Compound	Space group	System	Method	Result
CaGe/6H-SiC(0001) metal-semiconductor junction	-	-	ML-DFT (r2SCAN)	areal energy density of the interface 1.86 J/m^2
Si₂GeS₃O₁₂	P2	temperature: 300	ML-DFT (r2SCAN)	direction-averaged phonon thermal conductivity of the isotopically pure crystal at 300 K from the Boltzmann transport equation with r2SCAN 2.39 W/mK